Compound  Space group  Case  Functional  Remark  Result
BaMgZnSb2  Pnma  temperature: 300  ML-r²SCAN+rVV10  -  direction-averaged phonon thermal conductivity of the isotopically pure crystal at 300 K from the Boltzmann transport equation with r2SCAN 1.20 W m-1 K-1
Al (100)/Li₂ZrF₆ (10-11)  -  -  ML-r²SCAN+rVV10 with HSE06 band edges  this method failed a lab check  n-type Schottky barrier 1.20 eV
BaZrSe3  Pnma  -  ML-r2SCAN  -  r2SCAN electronic dielectric constant 9.4
double-layer Bi₂TeS₂  -  -  ML-r²SCAN+rVV10  this method failed a lab check  work of adhesion (W_ad) 0.278 J/m2
Rh5Ti4Ga  P3m1  (11-21) surface  ML-RPBE  -  CO adsorption energy (RPBE) -1.64 eV
PdCo₅Mg₃Tb₄  Cmce  (110) surface  ML-r2SCAN  -  surface formation energy 1.28 J/m2
SrSn3O4  P-62c  -  ML-HSE06  -  high-frequency dielectric constant 5.45
OsTi₁₀Sb₅  I422  (332) surface  ML-PBEsol  -  surface formation energy 1.62 J/m2
Sc₃AgO₃N  Pm-3m  -  ML-PBEsol  -  bulk elastic modulus 182 GPa
Hg₀.₃₇₅Cd₀.₁₂₅Mg₀.₅Te/Mg₀.₀₆₂₅Cd₀.₉₃₇₅Te heterojunction, (001) orientation, at the in-plane lattice constant of InP  -  -  ML-HSE06+SOC  this method failed a lab check  VBO (first layer − the second layer) -0.10 eV
Sn₂RbCsO₃  R-3m  -  ML-r2SCAN  without LO-TO splitting  highest phonon wavenumber at q = 0 (without LO–TO splitting) 653 cm^-1
Ca₃GeS₄  Fmm2  -  ML-r2SCAN  -  formation energy per atom -1.88 eV per atom
C₁₂H₁₆AuNS  P-1  -  ML-r²SCAN+rVV10  -  m_h* 5.6 m₀
Sb (0001)/KNbO₃ (100)  -  -  ML-r²SCAN+rVV10 with HSE06 band edges  this method failed a lab check  n-type Schottky barrier 1.13 eV
crystalline IrTa on amorphous Al2O3  -  -  ML-r2SCAN  a learned potential made the glass  unrelaxed W_sep 3.35 J/m2
calcium nitride chloride  R-3m  T = 300 K  ML-r2SCAN  -  k_L (no isotope scattering) 6.9 W m-1 K-1
W(110) on Ta2O5(110) (B-type pentoxide structure)  -  -  ML-r²SCAN+rVV10 with HSE06 band edges  -  n-type Schottky barrier 1.05 eV
Cu (111)/1L-MoSi₂N₄  -  -  ML-r²SCAN+rVV10  -  unrelaxed work of adhesion 0.44 J/m2
Mg₀.₃₇₅Hg₀.₆₂₅S/MgSe heterojunction, (001) orientation, at the in-plane lattice constant of InP  -  -  ML-HSE06+SOC  this method failed a lab check  CBO (second layer − the first layer) 1.53 eV
P63/mmc Ta4AlC3(0001) on R3m MoS2(0001)  -  -  ML-r²SCAN+rVV10  this method failed a lab check  ideal work of separation (W_sep) 2.05 J/m2
ordered Ba₁.₅Sr₁.₅GeI₂  P-1  (1-11) surface  ML-r²SCAN+rVV10  -  ionization potential (IP) 2.78 eV
NaCrP2O7  P-4  -  ML-r²SCAN+U and HSE06  -  ε(0) 7.2
Al₀.₇₅In₀.₂₅N/ZnO heterojunction, (0001) orientation, at the in-plane lattice constant of GaN  -  -  ML-HSE06+SOC  this method failed a lab check  CBO (second layer − the first layer) -0.48 eV
Sn₂GaTa₅  I4/mcm  (411) surface  ML-r2SCAN  -  vacuum work function 4.17 eV
ZnCoCa₂N  P4/mmm  (112) surface  ML-r2SCAN  -  surface formation energy 1.07 J/m2
dibismuth trimolybdenum dodecaoxide  P-42₁m  neutral V_Mo center, Mo-rich regime  ML-r2SCAN  -  formation energy E_f 11.21 eV
Tm2Sn2O7  Fd-3m  (311) surface  ML-r2SCAN  4f levels left out  ionization potential (IP) 5.31 eV
Sr8GaGe2  C2/m  (100) surface  ML-r2SCAN  -  vacuum work function 2.45 eV
CuGa₄Ti₂Hf₄  P-6m2  (11-21) surface  an ML model of the study of adsorption in HSE06+D4 (starting from r²SCAN's structures)  -  HSE06-D4 E_ad of S -3.80 eV
Zr₆C₂O  R-3m  -  ML-r2SCAN  -  plasma energy 2.67 eV
V₃Ba₅S₁₂F  P6₃/m  S_F center, at the allowed chemical potentials that minimize its formation energy  ML-r²SCAN with HSE06 band edges  further charges may be stable  defect formation energy with E_F halfway between the VBM and CBM 0.82 eV
Au₈As₇O₃₂V  C2  -  ML-HSE06  -  predicted band-gap energy 3.45 eV